ML-r2SCAN predicts that the (110) surface of Zn3MnS4 (I-42m) has a specific surface energy of 0.6 J/m2.

ML-r2SCAN predicts that Sc3TiCr3Co2 (Cm) has a resistivity ρ at 300 K of 102 μΩ cm.

ML-r2SCAN predicts that ordered Cs₈In₂.₅Ga₂.₅H₁₅ (Fd3̄, cubic) has an effective mass of electrons of 1.3 mₑ.

ML-HSE06 predicts that S substituting for O (S_O) in LiZn₂BO₄ (Pmn2₁, orthorhombic) (remark: further charges may be stable) has a (0/+1) thermodynamic transition level above the valence band edge of 0.9 eV.